* MnSn$_{14}$Co [Cmmm]: ML-r²SCAN spin polarisation at Fermi level -3 %
* Ta2Mn3CrO5F12 [Ibam]: ML-HSE estimated least direct gap 2.4 eV
* SiP2O7 [P63/m], interstitial H, in the growth that favours it most: ML-r2SCAN with HSE06 band edges (remark: further charges may be stable) formation energy with Fermi level at valence band top (charge -1) 7.1 eV
* SnMo$_{6}$ [R-3]: ML-r²SCAN interband ε2 (0.75 eV) 60
* HfBiP [C2/m]: ML-r2SCAN+rVV10 interband ε2 (5 eV) 11
* Pb$_{2}$SnO$_{6}$ [Immm]: ML-r2SCAN with spin–orbit coupling r2SCAN gap with the coupling 0.1 eV
* Ca$_{2}$Pt$_{3}$Ga [Cm]: ML-r²SCAN daylight through a 10 nm film 29 %
* BaCaBiBr [C2]: ML-r²SCAN r2SCAN gap without the coupling 1.6 eV